These calculated values have been blurred a little, so none is exact

According to approximate HSE06, a complex of tungsten replacing a hafnium atom and a zirconium atom occupying a hafnium site in monoclinic HfO2 has a complex binding energy with E_F at the host's own trapped hole's level of 0.44 eV.
At the approximate HSE06 level, the nearest-neighbour pair of an interstitial H atom and an interstitial H atom in rutile GeO2 shows a binding energy (positive if they attract) (H_i(+1) + H_i(+1) → H_i–H_i(+2)) of -0.51 eV.
At the approximate HSE06 level, a C vacancy beside Si substituting for C in 4H-SiC (remark: Si_C–v_C can rearrange into a lower defect) shows a binding energy with pair and constituents neutral of 1.49 eV.
According to approximate HSE06, Mg on Si's site next to interstitial F in α-quartz SiO2 (P3221) (remark: Mg_Si–F_i(+2) can rearrange into a lower defect; the host may rearrange around Mg_Si–F_i(+2); Mg_Si–F_i can rearrange into a lower defect; the host may rearrange around Mg_Si(+1); a lower state of Mg_Si(+1) may be missing; F_i(+1) can rearrange into a lower defect; F_i can rearrange into a lower defect) has a reaction energy gain for Mg_Si(+1) + F_i(+1) → Mg_Si–F_i(+2) of 1.12 eV.
According to approximate HSE06, N on the O sublattice with a vacancy on the O sublattice as its nearest neighbour in alpha-Al2O3 (R-3c) has a reaction energy gain for N_O(+2) + v_O(+2) → N_O–v_O(+4) of -0.01 eV.
At the approximate HSE06 level, one B atom in place of a host Ga atom in the first coordination shell of a single Al atom replacing Ga in wurtzite GaN (P63mc) shows a complex binding energy, Al_Ga(0) + B_Ga(+1) → Al_Ga–B_Ga(+1) of 0.14 eV.
According to approximate HSE06, Cl on Te's site next to Ga on Cd's site in zinc-blende CdTe has a binding energy (positive if they attract) (Cl_Te(+1) + Ga_Cd(+1) + 2 e⁻ → Cl_Te–Ga_Cd(0)) of 0.97 eV.
According to approximate HSE06, a missing Sr atom beside a Nb atom occupying a Ti site in tetragonal SrTiO3 (I4/mcm) (remark: sensitive to the host's soft mode; the perfect host can distort, which the reference lacks; the host may rearrange around Nb_Ti–v_Sr(+2); a lower state of Nb_Ti–v_Sr(+2) may be missing; the host may rearrange around v_Sr(0)) has a fixed-charge binding energy for Nb_Ti(+1) + v_Sr(0) + h⁺ → Nb_Ti–v_Sr(+2) of 0.67 eV.
At the approximate HSE06 level, the first-neighbour pair formed by a single N atom replacing O and Mg substituting for In in c-In2O3 shows a binding energy (positive if they attract) (Mg_In(-1) + N_O(0) → Mg_In–N_O(-1)) of -0.15 eV.
At the approximate HSE06 level, N on Si's site next to a vacancy of Si in silicon shows a neutral-state association energy of 2.62 eV.
At the approximate HSE06 level, magnesium on the zirconium site beside carbon on the oxygen site in monoclinic ZrO2 (remark: the host may rearrange around C_O–Mg_Zr(+6); C_O–Mg_Zr(+6) may not be converged; C_O(+6) may not be converged) shows a reaction energy gain for C_O(+6) + Mg_Zr(0) → C_O–Mg_Zr(+6) of 1.96 eV.
According to approximate HSE06, C on the O site paired with a Sn atom occupying a Ga site in β-Ga2O3 has a stabilization energy of the pair in C_O(-2) + Sn_Ga(+1) → C_O–Sn_Ga(-1) of 1.35 eV.